{"compound": "AgGeN₄", "space_group": "P6/mmm", "method": "ML-r2SCAN", "bulk modulus [GPa]": 103}